# Estimates from a network trained on simulations for known or invented materials (not simulated directly)

ML-r²SCAN+rVV10 run on trigonal Ti₃Ge₂Sb₅Te₅ [#164] finished: Pugh's ratio B/G = 1.4
ML-r2SCAN run on Cr4InGeC2 [P-6m2] finished: Pugh's ratio B/G = 1.5
ML-r2SCAN run on Ca3BN3 [P63/m] finished: Pugh's ratio B/G = 1.6
ML-r2SCAN run on Nb3Pd2 [I4/mmm] finished: Pugh's ratio B/G = 3.5
ML-r2SCAN run on Sc3Zn3NiAu [P4/mmm] finished: Pugh's ratio B/G = 2.4
ML-r2SCAN run on tetragonal RhSi₃Cu₂ [#107] finished: Pugh's ratio B/G = 2.7
ML-r²SCAN+U run on monoclinic BiMnGeO₅ [#15] finished: Pugh's ratio B/G = 2.3
ML-r²SCAN+rVV10 run on triclinic C₂₂H₁₈Cu₄I₄N₄S₂ [#2] finished: Pugh's ratio B/G = 2.3
ML-r2SCAN run on rhombohedral IrCu₃ [#166] finished: Pugh's ratio B/G = 2.6
ML-r2SCAN run on orthorhombic TaRh₂B₄ [#71] finished: Pugh's ratio B/G = 1.9
ML-r2SCAN run on orthorhombic Ge₂ZrP₄ [#65] finished: Pugh's ratio B/G = 1.5
ML-r2SCAN run on tetragonal La₃Y₂Mg₃Ta₄Ga₄ [#123] finished: Pugh's ratio B/G = 1.8
ML-r2SCAN run on LuScO3 [Imma] finished: Pugh's ratio B/G = 2.3
ML-r2SCAN run on orthorhombic Ca₈MgGa₂ [#71] finished: Pugh's ratio B/G = 1.5
ML-r2SCAN run on trigonal ZrCo₈Zn₃ [#156] finished: Pugh's ratio B/G = 3.9
ML-r2SCAN run on orthorhombic MnSi [#62] finished: Pugh's ratio B/G = 1.5
ML-r2SCAN run on monoclinic Ca₄Ni₃O₁₀ [#14] finished: Pugh's ratio B/G = 2.0
ML-r²SCAN+U run on SrYCuFeO6 [R3] finished: Pugh's ratio B/G = 2.2
ML-r2SCAN run on orthorhombic SrPd₅Si₂ [#71] finished: Pugh's ratio B/G = 2.4
ML-r²SCAN+rVV10 run on hexagonal Ca₂PdCuBi₂ [#187] finished: Pugh's ratio B/G = 2.2
ML-r2SCAN run on monoclinic Sc₂Ni₅B₄ [#12] finished: Pugh's ratio B/G = 2.0
ML-r2SCAN run on cubic Ti₄Nb₃Al [#229] finished: Pugh's ratio B/G = 3.6
ML-r2SCAN run on LaMgZn2In [I-4m2] finished: Pugh's ratio B/G = 1.5
ML-r2SCAN run on tetragonal ZrMo₂B₂ [#127] finished: Pugh's ratio B/G = 1.5
ML-r2SCAN run on tetragonal MgPtRh₄Ga₂ [#123] finished: Pugh's ratio B/G = 2.4
ML-r²SCAN+U run on Mg2V2O7 [P-1] finished: Pugh's ratio B/G = 2.1
ML-r2SCAN run on NaClF6 [C2/m] finished: Pugh's ratio B/G = 2.2
ML-r²SCAN+U run on monoclinic PtMnCu₂F₈ [#12] finished: Pugh's ratio B/G = 3.5
ML-r²SCAN+rVV10 run on tetragonal Ti₄PTe₃ [#139] finished: Pugh's ratio B/G = 1.6
ML-r2SCAN run on MgNb7SbS14 [P3m1] finished: Pugh's ratio B/G = 1.6
ML-r2SCAN run on trigonal Er₃RhZn₂ [#164] finished: Pugh's ratio B/G = 2.2
ML-r2SCAN run on Sc3Al4CoAg9 [Cmmm] finished: Pugh's ratio B/G = 2.7